Learned estimates of DFT results for materials that may not exist

We ran ML-DFT (r2SCAN) on rhombohedral Rh-Cu compound Rh2Cu7 (#166) and found that its formation energy is 0.0 eV per atom.
We ran ML-r2SCANh on cubic B26SbN27 (#225) and found that its formation energy is -1.1 eV per atom.